# Properties predicted by machine learning for real and hypothetical materials (not first-principles results)

Y3Mg2TiS8 [No. 166] by ML-r2SCAN shifted to the HSE06 gap -> ideal solar cell efficiency for a 0.5 μm thick absorber with direct absorption only 11.7 %